Estimates, from a fitted model

Columns: ML-estimated elastic constant C11 [GPa]; ML-estimated highest zone-centre phonon frequency [cm⁻¹]; ML-estimated volume per atom [Å³ per atom]; ML-estimated θ_D [kelvins]; ML-estimated bulk modulus [GPa]
NbHfBr: 152 240 21.9 230 58
Ti0.68V0.32: 143 283 16.28 280 114
Cr0.92V0.08: 367 358 12.02 600 182
Ta0.32Mo0.68: 380 298 16.51 360 253
Pt2Dy2O7: 358 683 11.98 400 217
TaGeRu2: 408 231 14.32 360 267
Ca0.95Yb0.05: 26.7 174 44.2 220 18.2
NdPd2B2C: 257 1122 12.94 370 176
LiBrO3: 67 823 13.27 320 30.4
Ni5As3O12F: 220 886 10.85 520 144
SrSnF6: 53 622 17.21 240 23.4
GePd2: 215 246 14.68 260 158
Ti8Mg2Si7Ge2: 258 462 15.58 570 124
Ni3DyO2: 250 475 11.92 380 158
IrMgBr6: 23.5 307 28.0 140 14.3
KLi2Sb: 54 337 25.6 270 21.3